Properties predicted by machine learning for materials that may not exist (not simulated directly)

[ML-r2SCAN+rVV10] Im-3m Ta(110) on P6/mmm LaZn5(10-10), fit 2 (remark: this method failed a lab check): work of separation = 3.53 J/m²
[ML-r2SCAN+rVV10] gallium phosphide (110)/strontium carbonate (101) junction (remark: this method failed a lab check): work of separation = 0.58 J/m²
[ML-r2SCAN+rVV10] holmium monotelluride (100)/magnesium telluride (10-10) junction (remark: this method failed a lab check): work of separation = 0.50 J/m²
[ML-r2SCAN+rVV10] silicon disulfide (010)/gallium antimonide (110) junction (remark: this method failed a lab check): work of separation = 0.14 J/m²
[ML-r2SCAN+rVV10] Ba2ZnSb2(010)/KPrO2(10-14) junction (remark: this method failed a lab check): work of separation = 0.50 J/m²
[ML-r2SCAN+rVV10] yttrium dihydride (110)/sodium azide (01-12) junction (remark: this method failed a lab check): work of separation = 0.66 J/m²
[ML-r2SCAN+rVV10] Pa-3 CuS2(110) on Cmc21 Si2N2O(010), fit 4 (remark: this method failed a lab check): work of separation = 1.10 J/m²
[ML-r2SCAN+rVV10] Fm-3m MgSe(100) on P4/nmm SrTiN2(001) (remark: this method failed a lab check): work of separation = 0.77 J/m²
[ML-r2SCAN+rVV10] hafnium nitride (100)/tin dioxide (100) junction (remark: this method failed a lab check): work of separation = 3.49 J/m²
[ML-r2SCAN+rVV10] lithium peroxide (10-10)/lead selenide (100) junction (remark: this method failed a lab check): work of separation = 0.35 J/m²
[ML-r2SCAN+rVV10] P6/mmm SrAg5(0001) on I-42m Zr3GeO8(001) (remark: this method failed a lab check): work of separation = 1.01 J/m²
[ML-r2SCAN+rVV10] Ta2Se3(10-1)/ZrRh3(111) junction (remark: this method failed a lab check): work of separation = 1.82 J/m²